Machine-learning estimates, not calculations

crystal	space group	case	theory	migration barrier [eV]
SiC	P63mc, hexagonal	diffusion of the I_C-V_C complex, 4H, charge state 0	ML-estimated r²SCAN	4.66